Surrogate-model predictions

| compound | symmetry | system | method | remark | result |
|---|---|---|---|---|---|
| Si | - | copper–selenium defect pair (Cu_i–Se_Si) | ML-hybrid DFT (HSE06) | shallow levels aren't counted | double donor level (2+/1+) above E_v 0.11 eV |
| 4H-SiC | P63mc | Sn on Si's site next to interstitial Na | ML-hybrid DFT (HSE06) | - | association energy for Sn_Si (q = 0) + Na_i (q = +1) ⇌ (Sn_Si–Na_i) (q = +1) (positive means attraction) 0.13 eV |
| θ-Al2O3 | C2/m | vacancy–tin defect pair (VO–SnAl) | surrogate hybrid DFT (HSE06) | - | association energy for Sn_Al (q = 0) + V_O (q = 0) ⇌ (Sn_Al–V_O) (q = 0) (positive means attraction) 2.06 eV |
| zinc-blende GaAs | F-43m | C on As's site next to interstitial F | estimated hybrid DFT (HSE06) | - | association energy for neutral pair from neutral constituents (positive means attraction) 1.14 eV |
| Ge | - | vacancy–molybdenum defect pair (VGe–MoGe) | ML-predicted hybrid DFT (HSE06) | - | association energy for Mo_Ge (q = +1) + V_Ge (q = -2) ⇌ (Mo_Ge–V_Ge) (q = -1) (positive means attraction) 2.24 eV |
| alpha-quartz SiO2 | P3221 | chromium–arsenic defect pair (Cr_i–As_Si) | estimated hybrid DFT (HSE06) | - | association energy for As_Si (q = -1) + Cr_i (q = 0) ⇌ (As_Si–Cr_i) (q = -1) (positive means attraction) 1.22 eV |
| β-Si3N4 | P63/m | manganese–indium defect pair (Mn_i–In_Si) | ML-estimated hybrid DFT (HSE06) | - | association energy for E_F at the VBM (positive means attraction) 1.63 eV |
| ZnO | - | lithium–barium defect pair (LiZn–BaZn) | ML-estimated hybrid DFT (HSE06) | - | association energy for E_F at midgap (positive means attraction) 0.19 eV |
| rutile TiO2 | P42/mnm | silicon–carbon defect pair (SiTi–CO) | ML-predicted hybrid DFT (HSE06) | shallow levels aren't counted | transition level (6+/4+) above E_v 1.98 eV |
| baddeleyite-type HfO2 | - | tungsten–tungsten defect pair (WHf–WHf) | surrogate hybrid DFT (HSE06) | - | association energy for W_Hf (q = 0) + W_Hf (q = +1) ⇌ (W_Hf–W_Hf) (q = +1) (positive means attraction) 0.27 eV |
| sinoite (Si2N2O) | - | vacancy–gallium defect pair (VO–GaSi) | estimated hybrid DFT (HSE06) | shallow levels aren't counted | transition level (1+/1-) above E_v 2.17 eV |
| β-Ga2O3 | C2/m | tungsten–beryllium defect pair (WGa–BeGa) | ML-predicted hybrid DFT (HSE06) | - | association energy for Be_Ga (q = -1) + W_Ga (q = +1) ⇌ (Be_Ga–W_Ga) (q = 0) (positive means attraction) 0.51 eV |
| MgO | Fm-3m | Fe migration by the interstitial mechanism, rock-salt, charge +1 | ML-predicted hybrid DFT (HSE06) | - | migration barrier 0.35 eV |
| HfSiO4 | I41/amd | oxygen–cadmium defect pair (OHf–CdSi) | ML-estimated hybrid DFT (HSE06) | - | association energy for Cd_Si (q = 0) + O_Hf (q = +1) ⇌ (Cd_Si–O_Hf) (q = +1) (positive means attraction) 1.89 eV |
| bixbyite Sc2O3 | - | interstitial manganese (Mn_i) diffusion, net charge +4 | surrogate DFT (r2SCAN) | - | migration barrier 1.76 eV |
| HfZrO4 | Pc | interstitial Mn next to interstitial Na, an ordered alloy | ML-estimated hybrid DFT (HSE06) | - | association energy for E_F at midgap (positive means attraction) 0.02 eV |
| ZnS | F-43m | Ba migration by the vacancy mechanism, zinc-blende, on Zn's site, paired with a vacancy of Zn, charge -2 | estimated DFT (r2SCAN) | - | migration barrier 1.8 eV |
| GaN | - | hydrogen–titanium defect pair (H_i–Ti_Ga) | ML-estimated hybrid DFT (HSE06) | shallow levels aren't counted | transition level (2+/0) above E_v 2.05 eV |
| CuAu-I ordered InGaAs2 | P-4m2 | Ge on Ga's site next to Ti on In's site, an ordered alloy | ML-predicted hybrid DFT (HSE06) | - | association energy for Ge_Ga (q = +1) + Ti_In (q = +1) ⇌ (Ge_Ga–Ti_In) (q = +2) (positive means attraction) -0.27 eV |
| C | Fd-3m | Ge on C's site next to interstitial Be | surrogate hybrid DFT (HSE06) | shallow levels aren't counted | donor level (1+/0) above E_v 3.26 eV |
| cassiterite (SnO2) | - | boron–aluminum defect pair (BSn–AlSn) | ML-estimated hybrid DFT (HSE06) | - | association energy for E_F at midgap (positive means attraction) -0.08 eV |
| AlN | - | nitrogen–niobium defect pair (N_i–Nb_Al) | surrogate hybrid DFT (HSE06) | shallow levels aren't counted | acceptor ionization energy (0/1-) 3.79 eV |
| Ag | - | vacancy-mediated niobium diffusion on the silver sublattice | ML-estimated DFT (r2SCAN) | - | migration barrier 0.73 eV |
| cubic In2O3 | - | nitrogen–calcium defect pair (NO–CaIn) | estimated hybrid DFT (HSE06) | - | association energy for Ca_In (q = -1) + N_O (q = +2) ⇌ (Ca_In–N_O) (q = +1) (positive means attraction) 1.37 eV |
| InGaZnO4 | P2/m | Fe on Ga's site next to Sr on Ga's site, an ordered alloy | surrogate hybrid DFT (HSE06) | - | association energy for Fe_Ga (q = +1) + Sr_Ga (q = +1) ⇌ (Fe_Ga–Sr_Ga) (q = +2) (positive means attraction) 0.17 eV |
| InP | - | magnesium–copper defect pair (MgIn–CuIn) | ML-hybrid DFT (HSE06) | - | association energy for Cu_In (q = 0) + Mg_In (q = -1) ⇌ (Cu_In–Mg_In) (q = -1) (positive means attraction) 0.11 eV |
| monoclinic ZrO2 | P21/c | indium–barium defect pair (InZr–BaZr) | surrogate hybrid DFT (HSE06) | - | association energy for Ba_Zr (q = 0) + In_Zr (q = -1) ⇌ (Ba_Zr–In_Zr) (q = -1) (positive means attraction) 0.82 eV |
| zircon (ZrSiO4) | - | iron–potassium defect pair (Fe_i–K_Si) | surrogate hybrid DFT (HSE06) | - | association energy for K_Si (q = 0) + Fe_i (q = +2) ⇌ (K_Si–Fe_i) (q = +2) (positive means attraction) 2.29 eV |
| rhombohedral LaAlO3 | R-3c | Sn on La's site next to interstitial Ni | estimated hybrid DFT (HSE06) | shallow levels aren't counted | transition level (5+/4+) above E_v 0.58 eV |
| wurtzite BeO | P63mc | C on O's site next to interstitial Ni | ML-estimated hybrid DFT (HSE06) | shallow levels aren't counted | transition level (2-/4-) above E_v 9.42 eV |
| α-quartz GeO2 | P3121 | tellurium–niobium defect pair (TeO–NbGe) | ML-estimated hybrid DFT (HSE06) | - | association energy for Nb_Ge (q = 0) + Te_O (q = 0) + e⁻ ⇌ (Nb_Ge–Te_O) (q = -1) (positive means attraction) 0.74 eV |
| hexagonal BN | - | copper–carbon defect pair (Cu_i–C_N) | estimated hybrid DFT (HSE06) | shallow levels aren't counted | transition level (0/2-) above E_v 5.46 eV |